Calculated results with some random noise added

- monoclinic hafnium(IV) oxide, La_Hf–Y_Hf pair: approximate HSE06 (remark: the host may rearrange around La_Hf–Y_Hf(0)) binding energy (positive if they attract) (between neutral defects) 0.61 eV